# Properties predicted by machine learning for real and hypothetical materials

face-centered cubic elemental silver, dilute Ni solute / ML-r2SCAN / solution energy relative to the elemental solute: 0.9 eV
ZnAl2SiN4 (No. 121), (102) facet, from the bulk band edges / ML-HSE06 / E_vac − E_VBM: 7.0 eV
LaPdO3 (Pnma) / ML-r²SCAN+rVV10 / formation energy from the elements: -2.2 eV atom⁻¹
Nd3Co13B2 (P6/mmm), Nd migration by the interstitial mechanism, path: the easiest / ML-r²SCAN on a learned potential's paths / activation barrier for hopping: 1.0 eV
LiCaCuS2 (No. 156) / ML-r²SCAN+rVV10 / average electron effective mass: 0.5 mₑ
Li3ScCr2O6 (C2/m) / ML-r²SCAN+U / hole effective mass: 7 mₑ
Li6Th3Mg3N8 (No. 12) / ML-r2SCAN / average electron effective mass: 1.0 mₑ
Cs6F2Br3I (No. 12) / ML-r²SCAN+rVV10 / hole effective mass: 6 mₑ